Formula & Space group & System & Theory & Surface energy γ [J/m²] \\
\hline
HgCd3Nb4O14 & Pmna & (111) surface & ML-r2SCAN meta-GGA & 1.09 \\